Estimated by a model fitted to DFT

{"compound": "monoclinic tantalum ditelluride (201̄) grown on orthorhombic lanthanum ferrite (110)", "method": "estimated r²SCAN+rVV10", "remark": "this method failed a lab check: work of separation", "work of separation [J m⁻²]": 0.55}
{"compound": "I41/amd ZrSiO4(100) on I4/mmm Ba2ZrO4(110)", "method": "estimated r²SCAN+rVV10", "work of separation [J m⁻²]": 1.77}
{"compound": "cubic silver (110) grown on hexagonal Zr₅Ge₃ (101̄0)", "method": "estimated r²SCAN+rVV10", "work of separation [J m⁻²]": 2.69}
{"compound": "hexagonal LaZn₅ (0001) grown on orthorhombic disilicon dinitride oxide (110)", "method": "estimated r²SCAN+rVV10", "remark": "this method failed a lab check: work of separation", "work of separation [J m⁻²]": 2.03}
{"compound": "monoclinic barium dititanate (101̄) grown on cubic sodium chloride (110)", "method": "estimated r²SCAN+rVV10", "work of separation [J m⁻²]": 0.85}
{"compound": "cubic ytterbium (100) grown on tetragonal lanthanum oxyfluoride (001)", "method": "estimated r²SCAN+rVV10", "remark": "this method failed a lab check: work of separation", "work of separation [J m⁻²]": 1.18}
{"compound": "tetragonal Nb₅Se₄ (100) grown on cubic neodymium monotelluride (100)", "method": "estimated r²SCAN+rVV10", "work of separation [J m⁻²]": 0.52}
{"compound": "interface between gold (001) and C-terminated antiperovskite-structured Ti₃AlC (001)", "method": "estimated r²SCAN+rVV10", "remark": "this method has passed no lab check, and failed one on pairs that react", "work of separation [J m⁻²]": 2.75}
{"compound": "hexagonal copper(II) sulfide (0001) grown on cubic gallium nitride (111)A", "method": "estimated r²SCAN+rVV10", "remark": "this method failed a lab check: work of separation", "work of separation [J m⁻²]": 1.96}
{"compound": "orthorhombic ScAlN₂ (010) [wurtzite (10-10)] grown on rhombohedral aluminum fluoride (011̄2)", "method": "estimated r²SCAN+rVV10", "work of separation [J m⁻²]": 1.09}
{"compound": "interface between molybdenum (110) and silicon nitride (0001) (β-silicon nitride type)", "method": "estimated r²SCAN+rVV10", "remark": "this method failed its lab check", "work of separation [J m⁻²]": 3.2}
{"compound": "tetragonal Ta₂Ni (211) grown on tetragonal NdSF (001)", "method": "estimated r²SCAN+rVV10", "remark": "this method failed a lab check: work of separation", "work of separation [J m⁻²]": 2.18}
{"compound": "P-6m2 TaN(10-10) on P6/mmm ZrB2(10-11)", "method": "estimated r²SCAN+rVV10", "work of separation [J m⁻²]": 2.81}
{"compound": "cubic scandium arsenide (100) grown on cubic Ti₃InN (100)", "method": "estimated r²SCAN+rVV10", "work of separation [J m⁻²]": 2.06}
{"compound": "P63/mmc AgAlO2(10-10) on P63/mmc InGaO3(11-20)", "method": "estimated r²SCAN+rVV10", "work of separation [J m⁻²]": 0.71}
{"compound": "cubic ruthenium aluminide (110) grown on hexagonal scandium diboride (101̄1)", "method": "estimated r²SCAN+rVV10", "work of separation [J m⁻²]": 3.96}